# Output of a DFT surrogate for possibly hypothetical materials (not first-principles results)

We ran ML-DFT-r2SCAN on Y6Sc16AlFe4Rh4 in Pmm2 and found that its plasma frequency ω_p is 1.45 eV.
We ran ML-r2SCAN+rVV10 on Na(110) on MoN-ended MoN(11−20) (δ-MoN structure) (remark: this method failed a lab check) and found that its W_sep is 1.38 J m-2.
When amorphous SiO2/HfO2 with an oxide layer of 75% La and 25% Ca is calculated with ML-DFT-r2SCAN (remark: a learned potential made the glass; this method failed a lab check; the HfO2 is largely crystalline), the ΔVt is -0.736 V.
We ran ML-DFT-r2SCAN on Li2FeF4 in Pmmm (remark: without LO-TO splitting) and found that its highest phonon wavenumber at q = 0 (without LO–TO splitting) is 515 cm^-1.
When Ca2MgZnCd2O6 in P6_3mc is calculated with ML-DFT-r2SCAN, the predicted band gap is 1.67 eV.
We ran ML-r2SCAN+rVV10 on CuInSe2 (110) on a BaF2 (110) substrate (remark: this method failed a lab check) and found that its W_sep is 0.59 J m-2.
We ran ML-DFT-r2SCAN on an isolated Nb solute atom in Ga (gallium) in Fm-3m and found that its ΔH_sol (elemental solute reference) is -0.50 eV.
We ran an ML model of the study of adsorption in HSE06 (starting from r2SCAN's structures) on a (100) slab of Ca3Mg7Ga4 in C2/m and found that its adsorption energy E_ads of H at the HSE06 level is -0.52 eV.